{"formula": "Tc3Sr in contact with a-Al2O3", "xc": "ML-r2SCAN", "remark": "a learned potential made the glass", "unrelaxed work of adhesion [J/m²]": 2.02}
{"formula": "crystalline RuN on amorphous HfO2 with 4.5 O/nm² between them", "xc": "ML-r2SCAN", "remark": "a learned potential made the glass; this method failed a lab check", "metal gate effective work function [eV]": 5.28}
{"formula": "YVO4", "sg": "#141", "case": "substitutional fluorine on the oxygen site (F_O)", "xc": "ML-HSE06", "remark": "further charges may be stable", "trap level Et − Ev (+/0) [eV]": 3.17}
{"formula": "NiIn2O4", "sg": "#91", "xc": "ML-r2SCAN", "effective mass of electrons [m₀]": 0.238}